The following values are all machine-learning estimates of the named functional's results, rather than calculations or measurements. Some random noise has been added.

Property: binding energy; system: F on the O sublattice as a nearest neighbour of the N_O substitutional defect in BeO (P63mc) (remark: all defects neutral); ML-estimated HSE06 value: 6.01 eV.
Using ML-estimated HSE06, we find that the neutral complex binding energy for the first-neighbour pair formed by one Ta atom in an interstitial position and a single Sb atom replacing Ga in crystalline InGaZnO4, with Ga and Zn ordered in rows is 0.6 eV.
The entry for the nearest-neighbour configuration of an interstitial C atom and the Cl_i defect in bulk 2H-MoS2 records the ML-estimated HSE06 pair stabilization energy (energy saved by combining two neutral defects into a neutral complex) as 1.5 eV.
For reference, the ML-estimated HSE06 pair binding strength (energy by which the neutral pair lies below its separate neutral constituents) for the first-neighbour pair formed by a single Au interstitial and the Nb_Ca substitutional defect in fluorite CaF2 is 4.2 eV.
Applied to one Zn atom in an interstitial position adjacent to a single Al atom replacing Si in Si2N2O, ML-estimated HSE06 gives the neutral-pair binding energy as about 5.74 eV.
For La substituting for In paired with Ta at a site normally held by In at nearest-neighbour distance in zinc-blende InP, the ML-estimated HSE06 binding energy (neutral pair relative to its separate neutral parts, positive if bound) is 0.63 eV.
Using ML-estimated HSE06, we find that the pair binding strength (energy by which the neutral pair lies below its separate neutral constituents) for substitutional Li on the Zr site in the first coordination shell of substitutional Ni on the Zr site in monoclinic ZrO2 is about 0.3 eV.
According to ML-estimated HSE06, the association energy (energy released on pairing, with all species neutral) for the Zr-on-Sn substitution in the first coordination shell of Li occupying one Sn site in SnO (P4/nmm) equals about 0.6 eV.
Estimated neutral-state binding energy for Cu2O with Sn substituting for Cu sitting right next to the Ti_i defect (ML-estimated HSE06): 0.17 eV.
For a complex of the Sc_Te substitutional defect and a single Se atom replacing Mo at nearest-neighbour separation in monolayer MoTe2, the pair binding strength (energy by which the neutral pair lies below its separate neutral constituents) at the ML-estimated HSE06 level of theory is 2.08 eV.
The ML-estimated HSE06 value of the binding energy (neutral pair relative to its separate neutral parts, positive if bound) for a single Cl adatom taken up by a single Mo vacancy in monolayer MoS2 is 1.4 eV.
With ML-estimated HSE06, the pair binding energy for one O atom in an interstitial position and interstitial B side by side in Si2N2O (remark: all defects neutral) is about 6.14 eV.
The neutral-state binding energy obtained with ML-estimated HSE06 for the nearest-neighbour pair of N on the O sublattice and one Ru atom in an interstitial position in CeO2 is about 2.26 eV.
